# Output of a DFT surrogate for possibly hypothetical materials

We ran ML-LAK on AuLa₃ (space group Pm-3n) and found that its estimated bandgap is 0.00 eV.

When Cr on In's site in AgMg2InSe4 (space group I-42m) is calculated with ML-r2SCAN+rVV10 with HSE06 band edges (remark: further charges may be stable), the (−1/0) thermodynamic transition level above the valence band edge is 1.73 eV.

We ran ML-HSE06 with spin–orbit coupling on In0.75Al0.25As/In0.4375Ga0.5625As0.75P0.25 on InP0.875Sb0.125(001) (remark: this method failed a lab check) and found that its conduction band step from In₀.₇₅Al₀.₂₅As to In₀.₄₃₇₅Ga₀.₅₆₂₅As₀.₇₅P₀.₂₅ is -0.08 eV.

We ran ML-DFT-r2SCAN on PtLaSbO₆ (space group P2/c) and found that its directionally averaged lattice thermal conductivity κl at 300 K for a monoisotopic composition (Peierls–Boltzmann equation, r2SCAN) is 7.6 W/m-K.

We ran ML-r2SCAN+rVV10 on YHBr₂ (space group P6₃/mmc) and found that its directionally averaged lattice thermal conductivity κl at 300 K for a monoisotopic composition (Peierls–Boltzmann equation, r2SCAN) is 10.8 W/m-K.

We ran ML-DD-RSH-CAM on a vacancy on the O sublattice (VO) in H₂₈C₃₄S₃ClO₇ (space group C2) (remark: further charges may be stable) and found that its (0/+1) thermodynamic transition level above the valence band edge is 0.84 eV.

When a rhombohedral Ti₅Al₂C₃(0001) contact on anti-Ruddlesden–Popper Ca₄Bi₂O(001), coincidence cell 2 is calculated with ML-r2SCAN+rVV10 with HSE06 band edges (remark: this method failed a lab check), the n-type Schottky barrier is -0.07 eV.

We ran ML-HSE06, on the structure from r2SCAN on VNbSrO₆ (space group P2₁2₁2₁) and found that its optical permittivity ε_opt is 4.13.